# Properties predicted by machine learning for known or invented materials (not first-principles results)

formula & symmetry & method & highest polar longitudinal frequency [cm-1] \\
\hline
monoclinic Li2CaB6Te2 & P2_1, no. 4 & ML-r2SCAN and r2SCAN+rVV10 & 1228 \\
monoclinic BaSiV2O8 & C2/m, no. 12 & ML-r²SCAN & 1042 \\
Ba6PdS5 & C2/m & ML-r2SCAN+rVV10 and r2SCAN & 243 \\
monoclinic K2NiRh2Se6 & C2/m, no. 12 & ML-r2SCAN and HSE06 & 266 \\
monoclinic SnTe3O4 & Pm, no. 6 & ML-r2SCAN and r2SCAN+rVV10 & 682 \\
CaYMg3Be9NiSe15 & P-1 & ML-r²SCAN & 589 \\
Ca3Hf3InBrF20 & P63 & ML-r2SCAN+U and HSE06 & 609 \\
triclinic BC2N2H4S & P-1, no. 2 & ML-r2SCAN+rVV10 and r2SCAN & 3395 \\
Ba4Lu2Pb2O3F16 & P-1 & ML-r²SCAN & 723 \\
orthorhombic Na(NH3)2NH2 & C222_1, no. 20 & ML-r2SCAN and r2SCAN+rVV10 & 3734 \\
triclinic Gd2AlSeBrCl4 & P1, no. 1 & ML-r2SCAN and HSE06 & 434 \\
GaSe2 & P1 & ML-r2SCAN and r2SCAN+rVV10 & 301 \\
tetragonal MgBeGe2P4 & I-4, no. 82 & ML-r²SCAN & 526 \\
orthorhombic AgSiGaO4 & Imma, no. 74 & ML-r²SCAN & 981 \\
cubic MgTiCoAl & F-43m, no. 216 & ML-r²SCAN & 392 \\
Hf3ScN5 & R3 & ML-r²SCAN & 734 \\
rhombohedral octalithium stannate (Li8SnO6) & R-3, no. 148 & ML-r²SCAN & 759 \\
triclinic C16H9NO2S & P-1, no. 2 & ML-r²SCAN & 3175 \\
Ba2ZnHf2O7 & I4/mmm & ML-r²SCAN & 733 \\
triclinic ZnNi9O10 & P-1, no. 2 & ML-r2SCAN+U and HSE06 & 587 \\
Rb6Ba3Se4S2 & Cmmm & ML-r2SCAN+rVV10 and r2SCAN & 219 \\
cubic Tl2PbCl6 & Fm-3m, no. 225 & ML-r2SCAN and r2SCAN+rVV10 & 282 \\
tetragonal Cs4HfTe4 & I-42m, no. 121 & ML-r2SCAN and r2SCAN+rVV10 & 189 \\
orthorhombic RbKAgSeCl & Cmc2_1, no. 36 & ML-r2SCAN and r2SCAN+rVV10 & 218 \\
CaZr4Bi8Pb3S24 & P222 & ML-r2SCAN and PBEsol+U & 351 \\
Rb4Er5AgTe2S8 & Cm & ML-r2SCAN and r2SCAN+rVV10 & 313 \\
K4MgAs2 & R-3m & ML-r2SCAN+rVV10 and r2SCAN & 376 \\
C10H16MgN2O4S4 & P-1 & ML-r2SCAN+rVV10 and r2SCAN & 3388 \\
Sr8NiSi2O14 & C2 & ML-r2SCAN and HSE06 & 947 \\
MgSnN2 & Pna21 & ML-r²SCAN & 706 \\
monoclinic Sc2ZnCoAg2Se6 & C2/m, no. 12 & ML-r2SCAN+rVV10 and PBEsol+U & 273 \\
cubic AgSbAs & P2_13, no. 198 & ML-r²SCAN & 191 \\